Surrogate-model predictions

At the ML-predicted r2SCAN+rVV10 level, I4/mmm TiGa3(001) on P4/nmm Ta2Se(001) shows a work per unit area to separate the interface into two free surfaces of 1 J/m^2.
According to ML-predicted r2SCAN+rVV10, the Pm-3m VRh<sub>3</sub>(100)/Fm-3m LaSe(100) interface has a work per unit area to separate the interface into two free surfaces of 2.6 J/m^2.
At the ML-predicted r2SCAN+rVV10 level, the Sr(001)/TiSi-terminated Ti<sub>5</sub>Si<sub>3</sub>(10−11) interface (remark: this method has passed no lab check, and failed one on pairs that react) shows a reversible work per unit area to separate the interface into two free surfaces of 1.7 J/m^2.
According to ML-predicted r2SCAN+rVV10, the CuAu(101)/MgF<sub>2</sub>(100) interface (remark: this method failed a lab check: a work of adhesion's change between two substrates) has a reversible work per unit area to separate the interface into two free surfaces of 0.4 J/m^2.
At the ML-predicted r2SCAN+rVV10 level, I41md NbP(103) on Pnma HfSi(210) shows a work per unit area to separate the interface into two free surfaces of 2.5 J/m^2.
At the ML-predicted r2SCAN+rVV10 level, Fm-3m Ag(111) on R-3c CaCO3(0001) (remark: this method failed a lab check: work of separation) shows a work per unit area to separate the interface into two free surfaces of 0.5 J/m^2.
According to ML-predicted r2SCAN+rVV10, the Cmcm YGe(010)/P3<sub>1</sub>21 Te(10-10) interface (remark: this method failed a lab check: work of separation) has a work per unit area to separate the interface into two free surfaces of 1.6 J/m^2.
At the ML-predicted r2SCAN+rVV10 level, the Pm-3m SrTiO<sub>3</sub>(110)/R-3m NaInSe<sub>2</sub>(10-14) interface shows a work per unit area to separate the interface into two free surfaces of 0.6 J/m^2.
At the ML-predicted r2SCAN+rVV10 level, the Pm-3m ScRh<sub>3</sub>(111)/Pm-3m YbPd(111) interface shows a work per unit area to separate the interface into two free surfaces of 3 J/m^2.
At the ML-predicted r2SCAN+rVV10 level, the P4/mmm FePt(101)/Fd-3m LuRh<sub>2</sub>(111) interface shows a work per unit area to separate the interface into two free surfaces of 4 J/m^2.
According to ML-predicted r2SCAN+rVV10, the Fm-3m Ag(111)/C2/c Al<sub>2</sub>Ge<sub>2</sub>O<sub>7</sub>(110) interface (remark: this method failed a lab check: work of separation) has a work per unit area to separate the interface into two free surfaces of 0.9 J/m^2.
At the ML-predicted r2SCAN+rVV10 level, the Fm-3m HfN(100)/Pm-3m Ni<sub>3</sub>Si(100) interface shows a work per unit area to separate the interface into two free surfaces of 3.8 J/m^2.
At the ML-predicted r2SCAN+rVV10 level, the P4/mbm Ta<sub>3</sub>B<sub>2</sub>(111)/I-42d CuBSe<sub>2</sub>(101) interface (remark: this method failed a lab check: work of separation) shows a work per unit area to separate the interface into two free surfaces of 2.6 J/m^2.
According to ML-predicted r2SCAN+rVV10, the I4/mmm In(110)/Cmcm La<sub>3</sub>TaO<sub>7</sub>(100) interface (remark: this method failed a lab check: work of separation) has a work per unit area to separate the interface into two free surfaces of 0.9 J/m^2.
At the ML-predicted r2SCAN+rVV10 level, the P6<sub>3</sub>/mmc CuS(0001)/I4/mmm Bi<sub>2</sub>O<sub>2</sub>Se(112) interface (remark: this method failed a lab check: work of separation) shows a work per unit area to separate the interface into two free surfaces of 0.8 J/m^2.
According to ML-predicted r2SCAN+rVV10, I4/mmm ZrAl3(001) on Im-3m Ta(111) has a work per unit area to separate the interface into two free surfaces of 3.7 J/m^2.
At the ML-predicted r2SCAN+rVV10 level, the P6<sub>3</sub>mc CdBr<sub>2</sub>(0001) [4H polytype]/Fd-3m Ge(111) interface shows a work per unit area to separate the interface into two free surfaces of 0.4 J/m^2.
According to ML-predicted r2SCAN+rVV10, the P6<sub>3</sub>/mmc Zr(10-10)/P6<sub>3</sub>/mmc Hf<sub>3</sub>Al<sub>3</sub>C<sub>5</sub>(0001) interface has a work per unit area to separate the interface into two free surfaces of 3.5 J/m^2.
At the ML-predicted r2SCAN+rVV10 level, the I4/mcm Ta<sub>5</sub>Si<sub>3</sub>(110)/Pm-3m PdCu<sub>3</sub>(110) interface shows a work per unit area to separate the interface into two free surfaces of 4.6 J/m^2.
According to ML-predicted r2SCAN+rVV10, the R32 Ni<sub>3</sub>S<sub>2</sub>(10-11)/Pm-3m YPd<sub>3</sub>(100) interface has a work per unit area to separate the interface into two free surfaces of 2.6 J/m^2.
At the ML-predicted r2SCAN+rVV10 level, the Pm-3m HfRu(111)/P4/mbm V<sub>3</sub>B<sub>2</sub>(110) interface shows a work per unit area to separate the interface into two free surfaces of 5.2 J/m^2.
At the ML-predicted r2SCAN+rVV10 level, the Pmmn TaNi<sub>3</sub>(010)/Pm-3m YZn(111) interface shows a work per unit area to separate the interface into two free surfaces of 4.1 J/m^2.
According to ML-predicted r2SCAN+rVV10, the P6<sub>3</sub>/mmc Co(10-11)/R-3c InF<sub>3</sub>(0001) interface (remark: this method failed a lab check: work of separation) has a work per unit area to separate the interface into two free surfaces of 0.9 J/m^2.
At the ML-predicted r2SCAN+rVV10 level, I4/mmm WSi2(110) on P63/mcm Hf5Ge3(0001) shows a work per unit area to separate the interface into two free surfaces of 3.5 J/m^2.